Surrogate-model predictions

I41/a ZrGeO4(112) on Fm-3m Rb2PtCl6(111) / ML-predicted r2SCAN+rVV10 / work of separation: 0.39 J/m²
Y2C(0001)/TiGa3(001) interface / ML-predicted r2SCAN+rVV10 / work of separation: 2.73 J/m²
Ta2C(10-10)/Ga2Te5(121) interface / ML-predicted r2SCAN+rVV10 (remark: this method failed a lab check: work of separation) / work of separation: 3.34 J/m²
Ta3B2(110)/Zn2SnO4(100) [spinel (110)] interface / ML-predicted r2SCAN+rVV10 (remark: this method failed a lab check: work of separation) / work of separation: 3.48 J/m²
Ag(100)/ScAlN2(100) [wurtzite (11-20)] interface / ML-predicted r2SCAN+rVV10 (remark: this method failed a lab check: work of separation) / work of separation: 1.23 J/m²
BaAg2(112)/SrBiO3(10-1) interface / ML-predicted r2SCAN+rVV10 (remark: this method failed a lab check: work of separation) / work of separation: 2.08 J/m²
Zr(0001) on top of Al-terminated Nb2AlC(0001) / ML-predicted r2SCAN+rVV10 (remark: this method has passed no lab check, and failed one on pairs that react) / work of separation: 3.67 J/m²
CuAu3(110)/ZrGe2(021) interface / ML-predicted r2SCAN+rVV10 / work of separation: 2.15 J/m²
Pm-3m NdCd(110) on Fm-3m ThN(100) / ML-predicted r2SCAN+rVV10 / work of separation: 1.77 J/m²
Ca2SiO4(100)/LiCl(100) interface / ML-predicted r2SCAN+rVV10 / work of separation: 0.78 J/m²
Fm-3m Au(111) on Fm-3m Pt(111) / ML-predicted r2SCAN+rVV10 / work of separation: 2.96 J/m²
Ta(110) on LiCl(110) (rock salt structure) / ML-predicted r2SCAN+rVV10 (remark: this method failed a lab check: a work of adhesion's change between two substrates) / work of separation: 0.72 J/m²
BaSnO3(100)/ZnTe(100) interface / ML-predicted r2SCAN+rVV10 / work of separation: 1.29 J/m²
BeO2H2(001)/P(010) interface / ML-predicted r2SCAN+rVV10 / work of separation: 0.28 J/m²
Pt(001) on top of Nb-terminated NbB2(0001) / ML-predicted r2SCAN+rVV10 (remark: this method has passed no lab check, and failed one on pairs that react) / work of separation: 6.86 J/m²
Tl(0001) on top of Si-terminated RuSi(111) / ML-predicted r2SCAN+rVV10 (remark: this method has passed no lab check, and failed one on pairs that react) / work of separation: 1.34 J/m²
Ti3InN(111)/MgTiO3(0001) interface / ML-predicted r2SCAN+rVV10 (remark: this method failed a lab check: work of separation) / work of separation: 1.99 J/m²
GaP(100)/InGa3N4(010) [wurtzite (11-20)] interface / ML-predicted r2SCAN+rVV10 / work of separation: 1.8 J/m²
CoO(100)/LaYO3(100) interface / ML-predicted r2SCAN+rVV10 / work of separation: 1.14 J/m²
R-3m MoB2(10-14) on P-421m BaTe3(101) / ML-predicted r2SCAN+rVV10 (remark: this method failed a lab check: work of separation) / work of separation: 1.48 J/m²
TiB2(10-12)/RhSi(110) interface / ML-predicted r2SCAN+rVV10 / work of separation: 3.59 J/m²
WSi2(101)/Sn(110) interface / ML-predicted r2SCAN+rVV10 / work of separation: 2.09 J/m²
ZrRh3(100)/LaRhO3(001) interface / ML-predicted r2SCAN+rVV10 (remark: this method failed a lab check: work of separation) / work of separation: 3.43 J/m²
RuAl(110) on top of PbWO4(101) / ML-predicted r2SCAN+rVV10 (remark: this method failed a lab check: a work of adhesion's change between two substrates) / work of separation: 0.75 J/m²
CuAl2(211)/Pd(110) interface / ML-predicted r2SCAN+rVV10 / work of separation: 4.88 J/m²
LaRh2(100)/TiSe(10-10) interface / ML-predicted r2SCAN+rVV10 / work of separation: 2.11 J/m²
ZrSiSe(001)/Ca2SiO4(100) interface / ML-predicted r2SCAN+rVV10 (remark: this method failed a lab check: work of separation) / work of separation: 0.39 J/m²
TiGe2(111)/InSbS3(001) interface / ML-predicted r2SCAN+rVV10 (remark: this method failed a lab check: work of separation) / work of separation: 0.53 J/m²
ThTe(110)/Ho2O2Se(01-11) interface / ML-predicted r2SCAN+rVV10 (remark: this method failed a lab check: work of separation) / work of separation: 1.55 J/m²
Na(110) on SrMoO4(001) (scheelite structure) / ML-predicted r2SCAN+rVV10 (remark: this method failed a lab check: a work of adhesion's change between two substrates) / work of separation: 0.51 J/m²
Ho(10-11)/LaZn5(10-10) interface / ML-predicted r2SCAN+rVV10 / work of separation: 2.79 J/m²
bcc W(100)/Ag2GeS3(100) interface / ML-predicted r2SCAN+rVV10 (remark: this method failed a lab check: work of separation) / work of separation: 2.58 J/m²